Estimated by a model fitted to DFT

Compound	Symmetry	System	Theory	Remark	Result
silicon	-	single Si interstitial and an extra Si atom between lattice sites side by side	surrogate HSE06	-	binding energy of the +1 complex 3.39 eV
θ-Al2O3	-	interstitial Cl atom as a nearest neighbour of the As-on-O substitution	ML-predicted HSE06	shallow levels aren't counted	+4/+3 charge-state transition energy above the VBM 0.41 eV
fluorite-type CoSi2	-	F on Si moving with a neighbouring V_Si	ML-estimated r2SCAN	-	migration barrier 1.45 eV
HfO2	Pca21	In on Hf's site next to interstitial Fe	ML-HSE06	shallow levels aren't counted	position of the 0/-1 level above the VBM 3.86 eV
LaAlO3	R-3c	0 state of diffusing Fe interstitials, rhombohedral	ML-HSE06	-	diffusion barrier 1.23 eV
h-BN	-	B_N-Sb_B complex	ML-predicted HSE06	-	binding energy of the neutral pair 3.94 eV
cubic BAs	F-43m	Sr occupying one B site and a single Si atom replacing B on neighbouring sites	ML-estimated HSE06	shallow levels aren't counted	ε(+1/0) − E_V 0.55 eV
quartz (SiO2)	P3221	complex of substitutional N on the O site and a single Si vacancy at nearest-neighbour separation	ML-predicted HSE06	shallow levels aren't counted	position of the 0/-1 level above the VBM 3.77 eV
zinc-blende SiGe	-	Fe interstitial beside a vacant Si site, an ordered alloy	surrogate HSE06	-	binding energy (positive if they attract) (v_Si(-1) + Fe_i(+1) → v_Si–Fe_i(0)) 1.36 eV
InGaZnO4	P2/m	H interstitial [-1], ordered crystalline	ML-estimated HSE06	-	migration barrier 0.91 eV
m-ZrO2	-	Zr monovacancy in the first coordination shell of Ga at a site normally held by Zr	ML-HSE06	shallow levels aren't counted	+1/0 thermodynamic level (from VBM) 0.7 eV
rock-salt MgO	-	first-neighbour pair formed by N occupying one O site and the Cd-on-Mg substitution	ML-estimated HSE06	-	binding energy (Fermi level at mid-gap) 0.33 eV